Values estimated by a neural network for known or invented materials

* MoRh3Mg2 [P4/mmm]: ML-r2SCAN meta-GGA mean interband ε2 from 800 to 2500 nm 36.5
* Nb2Si [I4/mmm]: ML-r2SCAN meta-GGA cohesive energy 6.34 eV/atom